Hf₂MgLi₂N₄ (R-3m) | ML-r2SCANh | ε(0) 37.7
In₀.₆₈₇₅Ga₀.₃₁₂₅P/AlAs₀.₉₃₇₅Sb₀.₀₆₂₅ heterojunction on a (001) GaAs substrate | ML-HSE06 with spin–orbit coupling (remark: this method failed a lab check) | valence band step from AlAs₀.₉₃₇₅Sb₀.₀₆₂₅ to In₀.₆₈₇₅Ga₀.₃₁₂₅P -0.03 eV
Ti₂MnO₆ (P4₂/mnm), (100)-oriented surface | ML-RPBE | adsorption energy of atomic hydrogen at the GGA-RPBE level -1.49 eV
amorphous Si51Mg25Y24 oxide | ML-r2SCAN (remark: a learned potential made the glass) | estimated electronic gap counting tail states 4.55 eV